Estimates for ideal, clean interfaces

surrogate r²SCAN+rVV10 run on P63/mmc Nd(0001) on Pm-3n Nb3Au(111) finished: W_sep = 3 J m⁻²
surrogate r²SCAN+rVV10 run on I-4 Zr3Te(100) on Pm-3m Ti3AlN(100) finished: W_sep = 2.9 J m⁻²
surrogate r²SCAN+rVV10 run on Co₂AlSi₂ (0001) grown on K₂Te (111) (remark: this method failed a lab check: work of separation) finished: W_sep = 0.5 J m⁻²
surrogate r²SCAN+rVV10 run on Au (111) grown on InP (111)A (remark: this method failed a lab check: work of separation) finished: W_sep = 1.6 J m⁻²
surrogate r²SCAN+rVV10 run on Al (111)/SiC (101̄0) (4H type) interface (remark: this method failed its lab check) finished: W_sep = 2.6 J m⁻²
surrogate r²SCAN+rVV10 run on Na₂S (110) grown on KErTe₂ (101̄4) finished: W_sep = 0.6 J m⁻²
surrogate r²SCAN+rVV10 run on Zr (101̄0) grown on LaH₂ (111) finished: W_sep = 2 J m⁻²
surrogate r²SCAN+rVV10 run on I4/mmm TiAl3(001) on P63mc ZnO(10-10) (remark: this method failed a lab check: work of separation) finished: W_sep = 2.2 J m⁻²
surrogate r²SCAN+rVV10 run on Ga (010)/SnO2-terminated cubic perovskite-structured BaSnO₃ (001) interface (remark: this method failed a lab check: a work of adhesion's change between two substrates) finished: W_sep = 1.6 J m⁻²
surrogate r²SCAN+rVV10 run on LuIr₂ (100) grown on Sm₂O₂S (011̄1) (remark: this method failed a lab check: work of separation) finished: W_sep = 1.6 J m⁻²
surrogate r²SCAN+rVV10 run on Pt₂B (101̄0) grown on KCuO₂ (010) (remark: this method failed a lab check: work of separation) finished: W_sep = 0.4 J m⁻²
surrogate r²SCAN+rVV10 run on NdPdBi (100) grown on AlF₃ (011̄2) finished: W_sep = 0.8 J m⁻²
surrogate r²SCAN+rVV10 run on Fdd2 Sr3P4(010) on Fm-3m LiF(100) finished: W_sep = 0.4 J m⁻²
surrogate r²SCAN+rVV10 run on GdGaO₃ (100) grown on K₂Se (110) finished: W_sep = 1 J m⁻²
surrogate r²SCAN+rVV10 run on WN (101̄0) grown on DyH₂ (110) finished: W_sep = 2.1 J m⁻²
surrogate r²SCAN+rVV10 run on Ca₂Sn (001) grown on CaMg₂N₂ (0001) finished: W_sep = 0.9 J m⁻²
surrogate r²SCAN+rVV10 run on I4/mmm Ba2PbO4(001) on Fm-3m CaO(100) finished: W_sep = 0.6 J m⁻²
surrogate r²SCAN+rVV10 run on Gd₂BiO₂ (001) grown on BaZrO₃ (100) (remark: this method failed a lab check: work of separation) finished: W_sep = 2 J m⁻²
surrogate r²SCAN+rVV10 run on P4/mbm Mo3B2(110) on Fddd RuGa2(010) (remark: this method failed a lab check: work of separation) finished: W_sep = 4.2 J m⁻²
surrogate r²SCAN+rVV10 run on NdGa₂ (0001) grown on Co₂Si (100) finished: W_sep = 4 J m⁻²
surrogate r²SCAN+rVV10 run on Bi₂OS₂ (001) grown on K₂PtCl₄ (111) finished: W_sep = 0.2 J m⁻²
surrogate r²SCAN+rVV10 run on Pt (110) grown on Sn (101) finished: W_sep = 3.8 J m⁻²
surrogate r²SCAN+rVV10 run on K (110) grown on Tb (101̄1) finished: W_sep = 0.5 J m⁻²
surrogate r²SCAN+rVV10 run on ZrGe₂ (010) grown on CaAg (010) finished: W_sep = 2 J m⁻²